Calculated results with some random noise added

compound, space group, case, method, remark, result
HfZrO4, Pc, "Sr_Hf-Sr_Hf complex, an ordered alloy", approximate HSE06, the host may rearrange around Sr_Hf–Sr_Hf(0), position of the 0/-2 level above the VBM 1.58 eV
c-In2O3, -, first-neighbour pair formed by an empty In lattice site and substitutional Mg on the In site, approximate HSE06, -, transition level above valence band (0/-1) 1.52 eV
"hafnon, HfSiO4", -, first-neighbour pair formed by a vacancy on the O sublattice and B at a site normally held by Si, approximate HSE06, B_Si–v_O(-4) has rearranged away from the named sites; some electrons of B_Si–v_O(-4) may be the host's own; B_Si–v_O(-4) may not be converged; B_Si–v_O(-5) has rearranged away from the named sites; some electrons of B_Si–v_O(-5) may be the host's own; B_Si–v_O(-5) may not be converged, -4/-5 thermodynamic level (from VBM) 6.7 eV
diamond, -, "extra, interstitial H atom", approximate HSE06, -, ε(0/-1) above the valence band maximum 3.59 eV
α-quartz SiO2, -, O at an interstitial site adjacent to the Hf-on-Si substitution, approximate HSE06, Hf_Si–O_i(+1) is lower with its parts further apart, transition level above valence band (+1/0) 1.73 eV
α-Al2O3, -, Ti_Al-Zr_Al pair, approximate HSE06, -, (0/-1) level measured from the valence band maximum 6.42 eV
3C-SiC, -, substitutional oxygen on the carbon sublattice next to a H_i interstitial, approximate HSE06, -, ε(+3/+1) referenced to the valence band edge 0.82 eV
bixbyite Y2O3, -, F_O substitution next to silicon at an yttrium site, approximate HSE06, -, -1/-2 charge-state transition energy above the VBM 5.27 eV
wurtzite GaN, -, nearest-neighbour configuration of Ge on the Ga sublattice and S substituting for N, approximate HSE06, at or just beyond a band edge in HSE06, ε(+2/0) above the valence band maximum 3.06 eV
monoclinic HfO2, -, Ba_Hf-Cu_i pair, approximate HSE06, Ba_Hf–Cu_i(+3) may not be converged; the host may rearrange around Ba_Hf–Cu_i(+3), +3/+2 charge-state transition energy above the VBM 0.54 eV
quartz-type GeO2, -, "yttrium atom occupying a germanium site paired with an extra, interstitial hydrogen atom", approximate HSE06, the host may rearrange around Y_Ge–H_i(-2); at or just beyond a band edge in HSE06, position of the 0/-2 level above the VBM 5.59 eV
bulk hexagonal BN, -, first-neighbour pair formed by the N vacancy and one Mg atom in place of a host B atom, approximate HSE06, -, +1/0 thermodynamic level (from VBM) 0.19 eV
bulk 2H-MoS2, -, 1NN complex of an extra H atom between lattice sites with the S vacancy, approximate HSE06, -, ε(+1/0) above the valence band maximum -0.74 eV
monoclinic ZrO2, P21/c, Cl on O's site next to Nb on Zr's site, approximate HSE06, -, E(-1/-2) − E_VBM 5.08 eV
fluorite CaF2, -, single Ca vacancy adjacent to the V_F defect, approximate HSE06, -, position of the 0/-1 level above the VBM 1.66 eV
zinc-blende GaAs, -, B at a site normally held by Ga in the first coordination shell of Ga at a site normally held by As, approximate HSE06, B_Ga–Ga_As can rearrange into a lower defect, +1/0 charge-state transition energy above the VBM 0.15 eV